Values estimated by a neural network for possibly hypothetical materials.

With ML-r²SCAN and r²SCAN+rVV10, we obtain for SrMgRh2Se5 (space group P21/m) an optical permittivity ε_opt of 11.8.
With ML-DFT-r2SCAN, we obtain for strontium silver fluoride (SrAgF4) (space group C2/m, No. 12) an optical permittivity ε_opt of 2.72.
Calculations on argyrodite Li6O(PO4)Br with ML-DFT-HSE06 yield an optical permittivity ε_opt of 2.66.
With ML-DFT-r2SCAN, we obtain for LaInP2S6 (space group P21, No. 4) an optical permittivity ε_opt of 6.11.
Calculations on GaGeSe3 (space group P-31m, No. 162) with ML-DFT-r2SCAN yield a r2SCAN-calculated ε_inf of 9.0.
With ML-r²SCAN+U and HSE06, we obtain for alpha-PbO2-type manganese difluoride an optical permittivity ε_opt of 2.30.
Calculations on lanthanum copper tin selenide (La3CuSnSe7) (space group P63, No. 173) with ML-DFT-HSE06 yield an optical permittivity ε_opt of 7.54.
With ML-DFT-HSE06, we obtain for strontium titanium vanadium oxide (SrTiV2O8) (space group C2/m, No. 12) an optical permittivity ε_opt of 3.82.
With ML-DFT-HSE06, we obtain for RuB12H12 (space group Cmcm) an optical permittivity ε_opt of 3.46.
With ML-DFT-HSE06, we obtain for Cs3PSn3 (space group Pmmm) an optical permittivity ε_opt of 6.82.
With ML-r²SCAN and HSE06, we obtain for silver magnesium oxide (AgMg31O32) (space group Ama2, No. 40) an optical permittivity ε_opt of 3.14.
With ML-r²SCAN and r²SCAN+rVV10, we obtain for C4H8Cl2GeO2 (space group C2/c, No. 15) an optical permittivity ε_opt of 2.85.
With ML-DFT-r2SCAN, we obtain for BaCa2O3 (space group P-3m1) an optical permittivity ε_opt of 3.75.
Calculations on lithium magnesium lanthanum oxide (LiMg6LaO8) (space group P4/mmm, No. 123) with ML-DFT-r2SCAN yield a r2SCAN-calculated ε_inf of 3.51.
With ML-DFT-r2SCAN, we obtain for Ba5LaInHf3Ge2O18 (space group P3, No. 143) an optical permittivity ε_opt of 4.14.
With ML-DFT-r2SCAN, we obtain for SrO2 (space group P4/mnc) a r2SCAN-calculated ε_inf of 3.09.